# Approximate values from a learned model for known or invented materials (not simulated directly)

Na3Hf3Mo3WN9 (F-43m) by ML-r²SCAN → cohesive energy 5.74 eV/atom
CaInAl4 (Cmmm) by ML-r²SCAN → cohesive energy 3.29 eV/atom
Y8ZnTe4Se3 (R-3m, #166) by ML-r2SCAN+rVV10 → cohesive energy 5.06 eV/atom
Ga18TeS2 (P-3m1, #164) by ML-r²SCAN → cohesive energy 2.95 eV/atom
Cr5As2O10Br (C2/m, #12) by ML-r²SCAN → cohesive energy 4.77 eV/atom
Cu4Au4Sc (I4/mmm, #139) by ML-r²SCAN → cohesive energy 3.94 eV/atom
BaIrF6 (Fm-3m, #225) by ML-r²SCAN → cohesive energy 4.50 eV/atom
CaZn3Co9Ir9Pt10 (P3m1, #156) by ML-r²SCAN → cohesive energy 5.53 eV/atom
Ca7BeF16 (I4mm, #107) by ML-r²SCAN → cohesive energy 5.44 eV/atom
YSnTe (I4/mmm) by ML-r2SCAN+rVV10 → cohesive energy 4.53 eV/atom
Sr15Cu8InIr8O48 (P1) by ML-r²SCAN → cohesive energy 4.96 eV/atom
BaAg3As2 (C2/m, #12) by ML-r²SCAN → cohesive energy 3.20 eV/atom
Ge3RhO (Pm-3m, #221) by ML-r2SCAN+rVV10 → cohesive energy 4.59 eV/atom
Zr9Ti9Al4Mo4 (R-3m) by ML-r²SCAN → cohesive energy 5.22 eV/atom
Mo2IrCu (P4/mmm, #123) by ML-r²SCAN → cohesive energy 5.61 eV/atom
BaZnSi2Ge (Imm2, #44) by ML-r²SCAN → cohesive energy 3.62 eV/atom